compound  space group  system  method  remark  result
RhPt3Co12Zn8  No. 166  -  ML-DFT (r2SCAN)  -  estimated energy band gap 0.00 eV
ReMoCsO7 (010) surface  No. 36  from the bulk band edges  ML-hybrid DFT (HSE06)  -  ionisation energy 7.15 eV
Pt4Ni4Sc3Y3 (11-20) surface  No. 160  -  ML-DFT (r2SCAN)  -  work function φ 3.55 eV
HfTi2N  C2/m  -  ML-DFT (r2SCAN)  -  G-modulus 87 GPa
BaNi2As2S8  No. 148  -  ML-DFT (r2SCAN)  -  bulk elastic modulus 32.7 GPa
Fe3IrZn  R-3m  -  ML-DFT (r2SCAN)  -  formation energy -0.09 eV/atom
CdH11C7I3N8  No. 9  -  ML-DFT (r2SCAN)  -  ε_elec from r2SCAN 3.05
a-Si9Te19Se72  -  -  ML-r²SCAN with HSE06's shift  a learned potential made the glass; this method failed a lab check  estimated Eg (Tauc) 1.11 eV
ZrNi deposited on GaAs(100)  -  -  ML-r²SCAN with HSE06 band edges  this method failed a lab check  Schottky barrier to the conduction band 0.50 eV
a-(Sc2O3)0.5(Al2O3)0.5  -  -  ML-r²SCAN+rVV10  a learned potential made the glass  density (d) 3.49 g/cc
LiBeN  Pnma  -  ML-G0W0 with spin-orbit coupling  -  estimated energy band gap 4.83 eV
Sc3Cd2SbSe3S4  P312  -  ML-r²SCAN+rVV10  -  G-modulus 25.3 GPa